crystalline WC/a-HfSiO₄, with 2 interfacial O atoms per nm² by ML-r²SCAN (remark: a learned potential made the glass; this method failed a lab check) => effective metal work function 5.17 eV
CrIr on amorphous HfSiO4 with 7 O/nm² between them by ML-r²SCAN (remark: a learned potential made the glass; this method failed a lab check) => effective metal work function 5.65 eV
Au₃Ti/a-SiO₂ by ML-r²SCAN (remark: a learned potential made the glass; this method failed a lab check) => effective metal work function 4.33 eV
crystalline Ag₃Pt/a-HfSiO₄, with 4.5 interfacial O atoms per nm² by ML-r²SCAN (remark: a learned potential made the glass; this method failed a lab check) => effective metal work function 6.21 eV
crystalline Nb₃MoC₄/a-Al₂O₃ by ML-r²SCAN (remark: a learned potential made the glass; this method failed a lab check) => effective metal work function 4.10 eV
SbGa/a-Al₂O₃ by ML-r²SCAN (remark: a learned potential made the glass; this method failed a lab check) => effective metal work function 4.12 eV
BaW/a-HfSiO₄ by ML-r²SCAN (remark: a learned potential made the glass; this method failed a lab check) => effective metal work function 3.62 eV
crystalline Au₃TiN₄/a-HfO₂ by ML-r²SCAN (remark: a learned potential made the glass; this method failed a lab check) => effective metal work function 4.44 eV
crystalline ScMo on amorphous Al2O3 by ML-r²SCAN (remark: a learned potential made the glass; this method failed a lab check) => effective metal work function 3.45 eV
crystalline Y3TiN4 on amorphous ZrO2 with 4.5 O/nm² between them by ML-r²SCAN (remark: a learned potential made the glass; this method failed a lab check) => effective metal work function 3.70 eV
Sn₃W/a-ZrO₂ by ML-r²SCAN (remark: a learned potential made the glass; this method failed a lab check) => effective metal work function 4.28 eV
WSi3 on amorphous Al2O3 by ML-r²SCAN (remark: a learned potential made the glass; this method failed a lab check) => effective metal work function 4.19 eV
largely disordered Al₃Ir/a-Al₂O₃ by ML-r²SCAN (remark: a learned potential made the glass; this method failed a lab check) => effective metal work function 3.63 eV
largely disordered CdSc/a-Al₂O₃, with 7 interfacial O atoms per nm² by ML-r²SCAN (remark: a learned potential made the glass; this method failed a lab check) => effective metal work function 3.52 eV
crystalline OsPt/a-HfO₂ by ML-r²SCAN (remark: a learned potential made the glass; this method failed a lab check) => effective metal work function 5.04 eV
Y₃Pt/a-Al₂O₃, with 2 interfacial O atoms per nm² by ML-r²SCAN (remark: a learned potential made the glass; this method failed a lab check) => effective metal work function 3.32 eV